Estimates for ideal, clean interfaces

Ta5B6 (010)/HfSi2 (010) interface
functional: ML-estimated r²SCAN+rVV10
W_sep: 4.6 J/m^2

Pm-3m SrMg(111) on C2/c Ta6S(001)
functional: ML-estimated r²SCAN+rVV10
W_sep: 2.4 J/m^2